Machine-learning estimates, not calculations

Fm-3m Th(111) on P63/mmc Ti2GaN(0001) | ML-predicted r2SCAN+rVV10 | ideal work of separation 3.22 J m-2
Hf₃Ge₂(100) on a CrO₂(100) substrate | ML-predicted r2SCAN+rVV10 | ideal work of separation 3.78 J m-2
Fm-3m Rh(100) on I4/mmm MoSi2(101) | ML-predicted r2SCAN+rVV10 | ideal work of separation 5.11 J m-2
LaNi₂(100) on a Sr₃GeO(010) substrate | ML-predicted r2SCAN+rVV10 (remark: this method failed a lab check: work of separation) | ideal work of separation 1.8 J m-2
CuZn(110)/NbB(010) | ML-predicted r2SCAN+rVV10 (remark: this method has passed no lab check, and failed one on pairs that react) | ideal work of separation 3.43 J m-2
TbHg(111) on a hexagonal BN(0001) substrate | ML-predicted r2SCAN+rVV10 (remark: this method failed a lab check: work of separation) | ideal work of separation 0.56 J m-2
Nb₃Te(100) on a Rb₂S(110) substrate | ML-predicted r2SCAN+rVV10 (remark: this method failed a lab check: work of separation) | ideal work of separation 1.11 J m-2
GaAs(111)A on a MgI₂(0001) substrate | ML-predicted r2SCAN+rVV10 | ideal work of separation 0.28 J m-2
Fm-3m YH2(111) on R-3 CrBr3(0001) | ML-predicted r2SCAN+rVV10 (remark: this method failed a lab check: work of separation) | ideal work of separation 0.61 J m-2
FeNi₃(110) on a LuN(100) substrate | ML-predicted r2SCAN+rVV10 (remark: this method failed a lab check: work of separation) | ideal work of separation 2.98 J m-2
ScNiSb(110) on a cubic C(111) substrate | ML-predicted r2SCAN+rVV10 | ideal work of separation 3.68 J m-2
Im-3m W(110) on P21/c La2SiO5(100) | ML-predicted r2SCAN+rVV10 (remark: this method failed a lab check: work of separation) | ideal work of separation 1.35 J m-2
Sb₂Te(0001) on a Cs₂O(0001) substrate | ML-predicted r2SCAN+rVV10 (remark: this method failed a lab check: work of separation) | ideal work of separation 0.39 J m-2
F-43m SiC(110) on P-4m2 HgCdTe2(112) [zincblende (110)] | ML-predicted r2SCAN+rVV10 | ideal work of separation 1.12 J m-2
Fm-3m Ir(100) on Pnnm CuSe2(010) | ML-predicted r2SCAN+rVV10 | ideal work of separation 2.76 J m-2
Mo(110)/MoC(101̄1) | ML-predicted r2SCAN+rVV10 (remark: this method has passed no lab check, and failed one on pairs that react) | ideal work of separation 4.53 J m-2